OK so CePd11V has an ML-estimated elastic constant C12 of 90 GPa.

OK so HoMnAgGe2 has an ML-estimated elastic constant C12 of 74 GPa.